# Output of a DFT surrogate for known or invented materials (not simulated directly)

Task: estimate the ML-r2SCAN meta-GGA result for AgLiTiSe3 in P21/m.
Answer: Debye characteristic temperature 215 K